Estimates, from a fitted model

# ML-estimated Debye temperature [kelvin]; ML-estimated highest zone-center phonon frequency [cm⁻¹]; ML-estimated microhardness [GPa]; ML-estimated volume per atom [Å^3]
CsAu4Sn2 | 128, 160, 1.95, 24.9
SrCu3Ru4O12 | 495, 650, 12.8, 10.39
YbPd2Sb2 | 184, 210, 3.18, 21.0
Nb2Ga4Te | 313, 280, 5.1, 18.15
Al1.01Mn0.495Ni0.0248Ir0.4703 | 428, 390, 6.8, 13.79
WO2.34F0.66 | 316, 1000, 7.9, 13.53
Ce2Re3Ge5 | 268, 290, 6.3, 18.53
La3Bi4Au3 | 193, 160, 2.87, 27.2
hexagonal Pr6FeO2 (space group No. 189) | 206, 280, 3.67, 24.0
ScPtNi | 310, 300, 8.1, 15.28
LaWIn5 | 217, 190, 2.48, 23.9
Sb0.9Mo0.1 | 204, 210, 1.97, 27.1
aluminium(I) oxide | 622, 520, 7.5, 12.81
SrCa2P2 | 322, 260, 2.87, 28.3
LiPt2Te2 | 173, 290, 2.78, 20.8
tetragonal Tl(InSe)2 (space group No. 139) | 147, 190, 1.23, 27.7